- a-Nb₀.₃₅Zr₀.₃₅Si₀.₃O₂.₁₇: ML-r²SCAN+rVV10 (remark: a learned potential made the glass) per-atom formation energy -3.13 eV atom⁻¹
- crystalline Hf₃Cu on ZrO₂, with 7 interfacial O atoms per nm²: ML-r2SCAN (remark: a learned potential made the glass; this method failed a lab check) WF_eff 3.55 eV
- a-SiH (atomic ratio Si:H = 76:24, mass density 2.268 g cm⁻³): ML-r²SCAN+rVV10 (remark: a learned potential made the glass) per-atom formation energy 0.24 eV atom⁻¹
- Sr6La2Ga4O15 (space group Cc): ML-r2SCAN low-frequency dielectric constant 21.3
- crystalline W₃HfN₄ on ZrO₂: ML-r2SCAN (remark: a learned potential made the glass) rigid work of separation 1.53 J m⁻²
- hafnium metal (space group P6₃/mmc), Y in dilute solid solution: ML-r2SCAN solution energy referenced to the solute's elemental chemical potential 0.64 eV
- Pu₄CsO₁₀ (space group I4/m): ML-r2SCAN estimated energy gap 0.00 eV
- V₅Rb₃O₁₄ (space group P31m), (0001) surface plane: ML-r2SCAN IP 5.79 eV